Machine-learning estimates, not calculations

- Cu(111) grown on NaInS2(10-11): ML-estimated r²SCAN+rVV10 (remark: this method failed a lab check: work of separation) interfacial work of separation 0.97 J/m^2
- TaP(103) grown on Ti(10-10): ML-estimated r²SCAN+rVV10 interfacial work of separation 4.16 J/m^2
- ZnCl2(100) grown on LaCuO2(01-12): ML-estimated r²SCAN+rVV10 interfacial work of separation 1.08 J/m^2
- Pm-3m PrMg(110) on Fd-3m HfMo2(110): ML-estimated r²SCAN+rVV10 interfacial work of separation 3.14 J/m^2